Estimates from a network trained on simulations for known or invented materials (not calculations).

ML-r²SCAN+rVV10 with HSE06 band edges run on film of cubic TiC(100) on trigonal Ag₂BaS₂(0001) (remark: this method failed a lab check) finished: n-type barrier height = 1.1 eV
ML-r²SCAN+rVV10 with HSE06 band edges run on film of fcc Au(110) on tetragonal BaWO₄(101) (remark: this method failed a lab check) finished: n-type barrier height = 3.1 eV
ML-r²SCAN+rVV10 with HSE06 band edges run on film of hexagonal Zr₅Si₃(101̄0) on GaSe(0001) (P6₃/mmc) (remark: this method failed a lab check) finished: n-type barrier height = 1.1 eV
ML-r²SCAN+rVV10 with HSE06 band edges run on film of rhombohedral Ti₈C₅(0001) on monoclinic La₂Si₂O₇(001) (remark: this method failed a lab check) finished: n-type barrier height = 2.4 eV
ML-r²SCAN+rVV10 with HSE06 band edges run on P4/mmm BaNb4O6(001) on Pca21 ZrO2(100) (remark: this method failed a lab check) finished: n-type barrier height = 1.3 eV
ML-r²SCAN+rVV10 with HSE06 band edges run on film of rhombohedral Bi(0001) on cubic RbF(100) (remark: this method failed a lab check) finished: n-type barrier height = 4.0 eV
ML-r²SCAN+rVV10 with HSE06 band edges run on film of hexagonal LiPd(101̄1) on tetragonal SnO₂(101), coincidence cell 4 (remark: this method failed a lab check) finished: n-type barrier height = -0.2 eV
ML-r²SCAN+rVV10 with HSE06 band edges run on film of cubic LaMg(110) on cubic CdS(110) (remark: this method failed a lab check) finished: n-type barrier height = -0.1 eV
ML-r²SCAN+rVV10 with HSE06 band edges run on P63/mmc Mo2GaC(0001) on P42/mnm TiO2(100) (remark: this method failed a lab check) finished: n-type barrier height = 0.5 eV
ML-r²SCAN+rVV10 with HSE06 band edges run on film of tetragonal SrNb₄O₆(001) on X₁-La₂SiO₅(010) (remark: this method failed a lab check) finished: n-type barrier height = 2.0 eV
ML-r²SCAN+rVV10 with HSE06 band edges run on P63/mmc Mg(0001) on P-3m1 SrMg2As2(0001) (remark: this method failed a lab check) finished: n-type barrier height = 0.8 eV
ML-r²SCAN+rVV10 with HSE06 band edges run on film of α-Al(100) on tetragonal Cu₂ZnGeS₄(110) (remark: this method failed a lab check) finished: n-type barrier height = 0.6 eV
ML-r²SCAN+rVV10 with HSE06 band edges run on film of tetragonal Hf₃Ge₂(100) on hexagonal WS₂(0001) (remark: this method failed a lab check) finished: n-type barrier height = 0.6 eV
ML-r²SCAN+rVV10 with HSE06 band edges run on film of monoclinic TaAs₂(100) on tetragonal HfO₂(001) (remark: this method failed a lab check) finished: n-type barrier height = 1.8 eV
ML-r²SCAN+rVV10 with HSE06 band edges run on Im-3m K(100) on P-1 Ca2V2O7(100) (remark: this method failed a lab check) finished: n-type barrier height = 0.5 eV
ML-r²SCAN+rVV10 with HSE06 band edges run on film of rhombohedral Bi(011̄2) on tetragonal CuAlS₂(101) (remark: this method failed a lab check) finished: n-type barrier height = 1.8 eV
ML-r²SCAN+rVV10 with HSE06 band edges run on film of hexagonal TaSi₂(0001) on cubic Ge(111) (remark: this method failed a lab check) finished: n-type barrier height = 0.7 eV
ML-r²SCAN+rVV10 with HSE06 band edges run on P-6m2 WC(10-11) on Fd-3m C(111), fit 2 (remark: this method failed a lab check) finished: n-type barrier height = 4.2 eV
ML-r²SCAN+rVV10 with HSE06 band edges run on film of tetragonal Sn(100) on hexagonal Mg₃BN₃(101̄0) (remark: this method failed a lab check) finished: n-type barrier height = 0.9 eV
ML-r²SCAN+rVV10 with HSE06 band edges run on film of trigonal Sb₂Te(0001) on orthorhombic Zn₂SnO₄(001) [spinel (100)] (remark: this method failed a lab check) finished: n-type barrier height = 0.6 eV
ML-r²SCAN+rVV10 with HSE06 band edges run on film of bcc Mo(110) on cubic BaS(100) (remark: this method failed a lab check) finished: n-type barrier height = 0.1 eV
ML-r²SCAN+rVV10 with HSE06 band edges run on film of trigonal Ti₃O(0001) on trigonal CaMg₂Bi₂(101̄1) (remark: this method failed a lab check) finished: n-type barrier height = 0.2 eV
ML-r²SCAN+rVV10 with HSE06 band edges run on Fm-3m Cu(100) on P-3m1 HfSe2(0001), fit 2 (remark: this method failed a lab check) finished: n-type barrier height = 0.1 eV
ML-r²SCAN+rVV10 with HSE06 band edges run on film of trigonal Ta₂C(011̄1) on tetragonal CdSiAs₂(110) (remark: this method failed a lab check) finished: n-type barrier height = 0.5 eV
ML-r²SCAN+rVV10 with HSE06 band edges run on film of cubic RhSi(110) on β-BaCu₄S₃(011) (remark: this method failed a lab check) finished: n-type barrier height = 0.2 eV
ML-r²SCAN+rVV10 with HSE06 band edges run on film of orthorhombic NiSi(001) on cubic AgCl(100) (remark: this method failed a lab check) finished: n-type barrier height = 0.9 eV
ML-r²SCAN+rVV10 with HSE06 band edges run on Fm-3m Pt(110) on Pnnm OsSb2(110) (remark: this method failed a lab check) finished: n-type barrier height = 0.1 eV
ML-r²SCAN+rVV10 with HSE06 band edges run on Pm-3m Ti3AlN(100) on P-1 HfZrO4(001) [baddeleyite (001)] (remark: this method failed a lab check) finished: n-type barrier height = 1.0 eV
ML-r²SCAN+rVV10 with HSE06 band edges run on film of hexagonal Tm(101̄1) on rhombohedral Ga₃PO₇(112̄0) (remark: this method failed a lab check; 4f levels left out) finished: n-type barrier height = 0.5 eV
ML-r²SCAN+rVV10 with HSE06 band edges run on film of cubic MgAg(100) on cubic TbNiSb(110) (remark: this method failed a lab check; 4f levels left out) finished: n-type barrier height = 0.2 eV
ML-r²SCAN+rVV10 with HSE06 band edges run on film of fluorite-type PtIn₂(111) on cubic CdF₂(111) (remark: this method failed a lab check) finished: n-type barrier height = 0.2 eV
ML-r²SCAN+rVV10 with HSE06 band edges run on film of cubic ZrMo₂(100) on orthorhombic Sn₂S₃(001) (remark: this method failed a lab check) finished: n-type barrier height = 0.5 eV